{"compound": "Sr2CaPd3Sb4", "space_group": "P-4m2", "method": "ML-r2SCAN", "electronic density of states at the Fermi level N(E_F) [per eV per atom]": 0.421}